Surrogate-model predictions

Task: estimate the ML-r2SCAN+rVV10 result for Cd(0001) deposited on ζ-Fe2N-structured W₂C(101) (remark: this method has passed no lab check, and failed one on pairs that react).
Answer: work of separation W_sep 2.22 J m⁻²

Task: estimate the ML-r2SCAN+rVV10 result for Pm-3n Nb3Au(100) on P63/mmc MnAs(10-10).
Answer: work of separation W_sep 2.78 J m⁻²

Q: What does ML-r2SCAN+rVV10 give for rhombohedral RbLuSe₂(0001)/tetragonal Pr₂O₂Te(101)?
A: The work of separation W_sep is 0.7 J m⁻².

Task: estimate the ML-r2SCAN+rVV10 result for cubic RbI(100)/tetragonal KAlF₄(001).
Answer: work of separation W_sep 0.24 J m⁻²

Q: What does ML-r2SCAN+rVV10 give for P4/nmm TaMoN(001) on P-62m Pt2Ge(10-11)?
A: The work of separation W_sep is 2.1 J m⁻².

Q: What does ML-r2SCAN+rVV10 give for Im-3m Na(100) on P42/m PdS(001) (remark: this method failed a lab check: work of separation)?
A: The work of separation W_sep is 1.53 J m⁻².

Q: What does ML-r2SCAN+rVV10 give for rhombohedral La₄Ti₃O₁₂(0001)/trigonal CaCd₂Sb₂(0001)?
A: The work of separation W_sep is 0.72 J m⁻².

Q: What does ML-r2SCAN+rVV10 give for tetragonal Mo₅Ge₃(100)/cubic V₃Ge(100)?
A: The work of separation W_sep is 3.61 J m⁻².

Task: estimate the ML-r2SCAN+rVV10 result for CuAu(101) deposited on rock salt-structured TiC(110) (remark: this method has passed no lab check, and failed one on pairs that react).
Answer: work of separation W_sep 3.14 J m⁻²

Q: What does ML-r2SCAN+rVV10 give for zinc-blende ZnTe(110)/orthorhombic Sr₂In₂O₅(100)?
A: The work of separation W_sep is 1.68 J m⁻².

Task: estimate the ML-r2SCAN+rVV10 result for cubic TiW(100) [bcc (100)]/cubic Xe(100) (remark: this method failed a lab check: work of separation).
Answer: work of separation W_sep 0.27 J m⁻²

Task: estimate the ML-r2SCAN+rVV10 result for cubic CsPbCl₃(100)/orthorhombic Bi₂TeO₅(100).
Answer: work of separation W_sep 0.38 J m⁻²

Task: estimate the ML-r2SCAN+rVV10 result for monoclinic HfS₃(001)/orthorhombic RuP₂(010).
Answer: work of separation W_sep 0.4 J m⁻²

Q: What does ML-r2SCAN+rVV10 give for I4/mcm Mo2B(101) on Im-3m Li(110)?
A: The work of separation W_sep is 2.35 J m⁻².

Task: estimate the ML-r2SCAN+rVV10 result for hexagonal AuSn(10-11)/marcasite-type NiSb₂(101).
Answer: work of separation W_sep 1.35 J m⁻²

Q: What does ML-r2SCAN+rVV10 give for L12 CuAu₃(100)/tetragonal Ta₂B(001)?
A: The work of separation W_sep is 4.63 J m⁻².

Q: What does ML-r2SCAN+rVV10 give for I4/mmm TaNi2(110) on Fm-3m Al(110)?
A: The work of separation W_sep is 3.77 J m⁻².

Q: What does ML-r2SCAN+rVV10 give for trigonal TiSe₂(0001)/PbFCl-type BaHCl(001) (remark: this method failed a lab check: work of separation)?
A: The work of separation W_sep is 0.29 J m⁻².

Q: What does ML-r2SCAN+rVV10 give for fcc Cu(100)/α-Ga(111)?
A: The work of separation W_sep is 2.43 J m⁻².

Q: What does ML-r2SCAN+rVV10 give for B2 TiTc(110)/wurtzite-derived Zn₂PN₃(100) (remark: this method failed a lab check: work of separation)?
A: The work of separation W_sep is 2.24 J m⁻².

Q: What does ML-r2SCAN+rVV10 give for TaN(10-10) [P-62m]/tetragonal CuAlS₂(101) (remark: this method failed a lab check: work of separation)?
A: The work of separation W_sep is 2.24 J m⁻².

Task: estimate the ML-r2SCAN+rVV10 result for tetragonal TaO₂(100)/monoclinic Ta₂O₅(100) (remark: this method failed a lab check: work of separation).
Answer: work of separation W_sep 2.51 J m⁻²

Task: estimate the ML-r2SCAN+rVV10 result for α-Pt₂Si(100)/rhombohedral CuGaO₂(01-12) (remark: this method failed a lab check: work of separation).
Answer: work of separation W_sep 1.2 J m⁻²

Task: estimate the ML-r2SCAN+rVV10 result for Fm-3m Co2FeAl(100) on P-4m2 Si3Ge(110) [diamond structure (100)] (remark: this method failed a lab check: work of separation).
Answer: work of separation W_sep 4.11 J m⁻²